# A fitted model's guesses for known or invented materials (not calculations)

At the ML-r²SCAN with HSE06's shift level, amorphous Al16.4B10.7Mg9.4Ti4.5O59 (remark: a learned potential made the glass; this method failed a lab check) shows a predicted Tauc gap of 4.46 eV.
At the ML-r²SCAN level, Tl4RaBaF16 (space group #51) shows a conduction-band effective mass of 0.56 m_0.
At the ML-HSE06+D3 level, HgAgPS4 (space group #6) shows a predicted Eg of 2.34 eV.
At the ML-r²SCAN+rVV10 with HSE06 band edges level, a Tl(0001)/orthorhombic perovskite-structured SrSnO3(001) stack shows an n-type Schottky barrier of 0.29 eV.
At the ML-r²SCAN+rVV10 level, amorphous Ge:H (40 at.% Ge and 60 at.% H, density 1.891 g/cm³) (remark: a learned potential made the glass) shows an energy of formation from the elements of 0.22 eV per atom.
According to ML-r²SCAN, Y2SiS5 (space group #14) has an εs of 15.0.
At the ML-r²SCAN+rVV10 level, amorphous N93Zn7 oxide (remark: a learned potential made the glass) shows a mass density of 3.39 g/cm3.
According to ML-r²SCAN+rVV10 with HSE06 band edges, tetragonal Th2N2Te(103) with a WC-type MoP(10-11) overlayer (remark: this method failed a lab check) has an n-type Schottky barrier of 1.02 eV.
According to ML-r²SCAN+rVV10, the rhombohedral Sr3P2O8(0001)/tetragonal TeO2(110) interface, coincidence cell 2 (remark: this method failed a lab check) has a work of interfacial separation of 0.80 J/m².
According to ML-r²SCAN, Sc6Hf4C8Sb (space group P2/m) has a resistivity ρ at 300 K of 31.6 micro-ohm cm.
At the ML-r²SCAN level, amorphous La–Si–Ti–O–N (17.9 at.% La, 14.8 at.% Si, 6.2 at.% Ti, 45.2 at.% O and 15.9 at.% N) (remark: a learned potential made the glass) shows a form. energy of -2.83 eV per atom.
At the ML-r²SCAN+rVV10 with HSE06 band edges level, a Pb(001)/fluorite-structured CeO2(111) stack shows an n-type Schottky barrier of 0.85 eV.